Read every value below as a machine-learned estimate of what the stated method would give, not as a calculation or measurement. Some random noise has been added.

Note that the ML-estimated HSE06 neutral complex binding energy for a pair of adjacent defects in monolayer MoTe2 comprising an added Ti atom on top of the layer and the Ti adatom is 2.5 eV.
Q: What is the ML-estimated r2SCAN work of separation (relaxed, with the impurity staying on whichever surface gives the lower energy) for CuAu(101) in contact with B-ended aluminium diboride-type NbB2(0001) across an interface containing 12.0 atoms/nm² of Mn (remark: not checked against measurements)? A: 2.65 J/m2.
This section concerns the Ni interstitial bound to the N2V complex in germanium, whose sequential binding energy (energy with which the preformed neutral cluster holds one further neutral interstitial) in ML-estimated HSE06 is 2.3 eV.
The interfacial segregation energy obtained with ML-estimated r2SCAN for one Sn atom in place of a host Si atom at the junction of Ta5Si3 (relaxed from COD 1528331) and SiGe(001) (remark: an idealized interface) is 0.1 eV.
With the ML-estimated HSE06 functional, the pairwise binding energy for Sr on a host lattice site directly beside substitutional Zr on the Ge site in Ge (remark: all defects neutral) works out to 2.3 eV.
With ML-estimated r2SCAN, the segregation energy (minimum dopant energy over interface sites minus its energy within the semiconductor) for the VB (relaxed from COD 2107291)/Ge(001) heterointerface hosting a substitutional P atom (remark: an idealized interface) is about -1.53 eV.
Evaluating the segregation energy for an interface between Au2Ga and Si(001) containing Zn on a host lattice site (remark: an idealized interface) with ML-estimated r2SCAN gives -1.2 eV.
In this work, the bulk-to-interface transfer energy (dopant energy at the best interface site minus that in the semiconductor) for the vanadium interstitial at the amorphous Al0.6Ti0.4O1.7/Si(001) interface (remark: an idealized interface; a learned potential made the glass) at the ML-estimated r2SCAN level is -0.1 eV.
The ML-estimated HSE06 prediction for the binding energy (cost of moving the two defects far apart, all species neutral) of the Nb_i defect with an interstitial Co atom as its nearest neighbour in Si (Fd-3m) is about 1.4 eV.
The value we adopt for the ML-estimated HSE06 pair stabilization energy (energy saved by combining two neutral defects into a neutral complex) of diamond containing a substitutional Nb atom and H substituting for C as nearest neighbours is about 9.7 eV.
Property: interfacial segregation energy (energy at the preferred interface site, taking the semiconductor interior as zero); system: the TaB2/Si(001) interface with Sb at a site normally held by Si (remark: an idealized interface); ML-estimated r2SCAN value: -0.45 eV.
Turning to Mg occupying one Si site at an interface site in the amorphous SrO/SiGe(001) stack (remark: an idealized interface; a learned potential made the glass), the ML-estimated r2SCAN energy of segregation (dopant at the optimal interface site minus dopant in the semiconductor) amounts to about -0.8 eV.
The value we adopt for the ML-estimated r2SCAN+rVV10 film-substrate work of separation (including relaxation, with the impurity remaining on the surface where it is more stable) of Pd(111) on rutile-type RuO2(100) with B at a dose of 1.4e15 cm^-2 trapped beneath the film (remark: this method has passed no lab check, and failed one on pairs that react) is about 3.2 J/m2.
